Rough figures, taken from calculations and perturbed at random.

Question: For Sb substituting for Ge or Si at the Ge/Si(001) heterointerface (1.69×10¹⁴/cm²), what is the interfacial segregation energy (Ge bulk reference) in approximate r²SCAN? Answer: about -0.17 eV.
Note on diffusion of aluminum-site ruthenium via aluminum vacancies in aluminum: Qd with approximate r²SCAN is about 2.5 eV.
Using approximate HSE, we find that the metastable (-/2-) defect level below the bottom of the conduction band for a pair made of the silicon vacancy and an interstitial hydrogen atom (V_Si–H_i) in hafnon (hafnium silicate) is about 5.02 eV.
For amorphous Zr0.6Ca0.4O1.6 on InGaP2 (remark: a learned potential made the glass; this method failed its lab check), the valence band offset (barrier for holes) at the approximate r²SCAN with hybrid band edges level of theory is about 2.5 eV.
For reference, the approximate r²SCAN metastable (-/2-) defect level above the top of the valence band for a pair made of fluorine replacing oxygen and germanium replacing lanthanum (F_O–Ge_La) in hexagonal lanthanum oxide (remark: the host may rearrange around F_O–Ge_La(-2)) is about 3.33 eV.
In approximate r²SCAN, the (2+/+) defect level above the top of the valence band associated with a pair made of magnesium replacing hafnium and tungsten replacing hafnium (Mg_Hf–W_Hf) in monoclinic HZO (Pc, No. 7, ordered alloy) (remark: the host may rearrange around Mg_Hf–W_Hf(+2)) is -0.2 eV.
The approximate HSE06+SOC result for the hole barrier from the first layer into the second layer of Si/Si0.1875Ge0.8125 on Si0.75Ge0.25(001) is -0.69 eV.
This section concerns a pair made of cadmium replacing gallium and fluorine replacing nitrogen (Cd_Ga–F_N) in gallium nitride, whose complex binding energy (Fermi level at the valence band maximum, energy cost of separating the pair) in approximate HSE is about 1.32 eV.
For the change in the band discontinuities ΔEv and ΔEc (Al0.25Ga0.75As minus GaAs) of Sb in place of As at the interface of Al0.25Ga0.75As on GaAs(001) (1.56×10¹⁴ per cm²), approximate r²SCAN yields 0.00 eV.
Within approximate r²SCAN, the E(interstitial at interface) − E(main interface site) for Cl as an interstitial at the interface of In0.5Ga0.5As on InP(001) (1.43×10¹⁴ per cm²) (remark: a nearly equal site gives another shift) comes to about -0.05 eV.
